Predictions of a model fitted to DFT (not simulated directly):

LaNiGa (P6̄2m), Ga and Ni on each other's sites, charge: 0
functional: ML-r2SCAN meta-GGA
energy to exchange two nearby atoms: 0.8 eV

lanthanum manganite (R3̄c), (0001) slab
functional: ML-r2SCAN meta-GGA
surface energy: 1.4 J/m²

Ta₂GaB (P6₃/mmc), Ta and B on each other's sites, charge: 0
functional: ML-r2SCAN meta-GGA
energy to exchange two nearby atoms: 6.6 eV

CsTmCdS₃ (Cmcm)
functional: ML-HSE06 hybrid DFT
remark: 4f levels left out
predicted band gap: 3.7 eV

V(110)/MnP-structured NiGe(111)
functional: ML-r2SCAN+rVV10
remark: this method failed a lab check
work of separation: 4.0 J/m²

ZnCo₂(PO₄)₂ (P1̄), temp. 300 K
functional: ML-r2SCAN+U
isotopically pure lattice thermal conductivity: 4 W/(m K)

ZnTe2 (Pa-3), (110) surface
functional: ML-r2SCAN+rVV10
surface energy: 0.4 J/m²

InGaO₃(0001) [P6₃/mmc] covered by TaO₂(100) [P4₂/mnm]
functional: ML-r2SCAN+rVV10 with HSE06 band edges
remark: this method failed a lab check
electron barrier: -0.5 eV

Ta₂O₅(100) [C2/c] on FeSe₂(010) [Pnnm], coincidence cell 2
functional: ML-r2SCAN+rVV10 with HSE06 band edges
valence offset (film less substrate): -3.1 eV

Li₃InHfO₅ (Cm), neutral vacancy on the O sublattice (VO), oxygen-rich environment
functional: ML-r2SCAN meta-GGA
formation energy: 4.7 eV

TlPrTe2 (R-3m), (01-15) surface, from the bulk band edges
functional: ML-HSE06 hybrid DFT
remark: 4f levels left out
ionization energy: 4.2 eV

Ca2Au3Ga2 (C2/m)
functional: ML-r2SCAN meta-GGA
bulk modulus: 70 GPa

crystalline TcNb on a HfSiO₄ substrate, with 7 O/nm² at the interface
functional: ML-r2SCAN meta-GGA
remark: a learned potential made the glass; this method failed a lab check
effective work function: 4.7 eV

Cu(110) [Fm3̄m] on a Th(100) [Fm3̄m] substrate
functional: ML-r2SCAN+rVV10
remark: this method failed a lab check
work of separation: 3.0 J/m²

Fm-3m Cu(111) on Fm-3m YB12(111)
functional: ML-r2SCAN+rVV10
remark: this method failed a lab check
work of separation: 4.2 J/m²

InPaBr₆ (R3̄)
functional: ML-r2SCAN+U
hole mass: 1.6 m_e

germanium (P6₃/mmc), dilute Sn solute
functional: ML-r2SCAN meta-GGA
heat of solution from its element: 0.7 eV

Na₆OSe₂ (P3̄m1), vacancy on the O sublattice (VO)
functional: ML-HSE06 hybrid DFT
remark: further charges may be stable
transition level above valence band (0/-1): 3.3 eV

K(110)/FeSi-structured CoSi(110)
functional: ML-r2SCAN+rVV10
remark: this method failed a lab check
work of separation: 1.3 J/m²

TaSb₂O₆ (P4₂/mnm)
functional: ML-TASK
predicted band gap: 0.0 eV

CdCO3 (R-3c)
functional: ML-r2SCAN meta-GGA
remark: without LO-TO splitting
highest zone-center phonon: 1416 cm⁻¹

BaRaCo₂Se₄O₁₂ (P2₁/c), temp. 300 K
functional: ML-r2SCAN+U
isotopically pure lattice thermal conductivity: 1.1 W/(m K)

La₂IrO₆ (C2/m)
functional: ML-r2SCAN+U
predicted band gap: 0.7 eV

Ca₃Co₂O₆ (R3̄c), neutral vacancy on the Ca sublattice (VCa), calcium-rich environment
functional: ML-r2SCAN meta-GGA
formation energy: 7.9 eV